These calculated values have been blurred a little, so none is exact

approximate HSE06 run on HfZrO4 (Pc), Ga on Hf's site next to La on Hf's site, an ordered alloy (remark: the host may rearrange around Ga_Hf–La_Hf(0)) finished: (0/−2) level relative to the valence band maximum = 1.18 eV